Estimates for ideal, clean interfaces

We ran estimated r²SCAN+rVV10 on the hexagonal Ta$_2$GaC(0001)/tetragonal Hf$_3$Te$_2$(001) interface and found that its separation work is 1.74 J/m^2.

When the orthorhombic TiSi(210)/bcc Li(110) interface is calculated with estimated r²SCAN+rVV10, the separation work is 1.71 J/m^2.

When the PbWO$_4$(101)/Tl(0001) interface is calculated with estimated r²SCAN+rVV10 (remark: this method failed a lab check: a work of adhesion's change between two substrates), the ideal work of separation (W$_{sep}$) is 0.45 J/m^2.

We ran estimated r²SCAN+rVV10 on the cubic ScSe(100)/hexagonal WC(10$\bar{1}$1) interface and found that its separation work is 2.82 J/m^2.

When the hexagonal LaGa$_2$(0001)/fcc Th(111) interface is calculated with estimated r²SCAN+rVV10, the separation work is 2.7 J/m^2.

When the cubic MgPd(100)/tetragonal PtS(101) interface is calculated with estimated r²SCAN+rVV10 (remark: this method failed a lab check: work of separation), the separation work is 2.26 J/m^2.

We ran estimated r²SCAN+rVV10 on P213 PdGa(111) on Cccm SrGa2Te4(010) (remark: this method failed a lab check: work of separation) and found that its separation work is 1.11 J/m^2.

When the rhombohedral Sb(0001)/cubic LaN(100) interface is calculated with estimated r²SCAN+rVV10 (remark: this method failed a lab check: work of separation), the separation work is 0.65 J/m^2.

We ran estimated r²SCAN+rVV10 on the tetragonal CoPt(001)/AlB2-type YSi$_2$(11$\bar{2}$0) interface and found that its separation work is 3.89 J/m^2.

We ran estimated r²SCAN+rVV10 on I4/mcm Ta2Si(211) on Pnnm Ti2Se(010) and found that its separation work is 3.28 J/m^2.

We ran estimated r²SCAN+rVV10 on the orthorhombic YGe$_3$(001)/bcc Ta(111) interface and found that its separation work is 3.51 J/m^2.

When the hexagonal Zr(0001)/tetragonal TmOI(001) interface is calculated with estimated r²SCAN+rVV10 (remark: this method failed a lab check: work of separation), the separation work is 0.98 J/m^2.

We ran estimated r²SCAN+rVV10 on the half-Heusler LiAlSi(110)/orthorhombic Pb$_2$OClF(001) interface and found that its separation work is 1.15 J/m^2.

When the tetragonal TiAl(101)/orthorhombic Ag$_5$SbS$_4$(110) interface is calculated with estimated r²SCAN+rVV10 (remark: this method failed a lab check: work of separation), the separation work is 2.37 J/m^2.

When the bcc V(110)/hexagonal BaAgSb(10$\bar{1}$0) interface is calculated with estimated r²SCAN+rVV10 (remark: this method failed a lab check: work of separation), the separation work is 1.59 J/m^2.

When the hexagonal BaAg$_5$(0001)/tetragonal AlGaAs$_2$(100) [zincblende (110)] interface is calculated with estimated r²SCAN+rVV10 (remark: this method failed a lab check: work of separation), the separation work is 1.2 J/m^2.

We ran estimated r²SCAN+rVV10 on the orthorhombic Pd$_3$S(111)/rock-salt ThP(100) interface and found that its separation work is 2.75 J/m^2.

When the oP$_{10}$-CrB$_4$(101)/hexagonal CuAlO$_2$(10$\bar{1}$0) interface is calculated with estimated r²SCAN+rVV10 (remark: this method failed a lab check: work of separation), the separation work is 1.13 J/m^2.

We ran estimated r²SCAN+rVV10 on the tetragonal WSi$_2$(110)/cubic AlP(111)A interface (remark: this method failed a lab check: work of separation) and found that its separation work is 1.77 J/m^2.

When the tetragonal CuAl$_2$(211)/monoclinic Pt$_3$Si(110) interface is calculated with estimated r²SCAN+rVV10, the separation work is 3.57 J/m^2.

We ran estimated r²SCAN+rVV10 on the AlB2-type YSi$_2$(11$\bar{2}$0)/bcc Mo(110) interface and found that its separation work is 3.42 J/m^2.

When Ir(001) on TaN-ended Ta2N(10−11) (ε-Fe2N structure) is calculated with estimated r²SCAN+rVV10 (remark: this method has passed no lab check, and failed one on pairs that react), the ideal work of separation (W$_{sep}$) is 4.33 J/m^2.

We ran estimated r²SCAN+rVV10 on the trigonal SrMg$_2$Bi$_2$(0001)/α-BiNbO$_4$(010) interface and found that its separation work is 0.97 J/m^2.

We ran estimated r²SCAN+rVV10 on the cubic BeSe(110)/zinc-blende ZnTe(100) interface and found that its separation work is 0.35 J/m^2.